1. Be4GeN4(001) slab (space group P4_2/nmc): ML-r²SCAN ionization energy 4.89 eV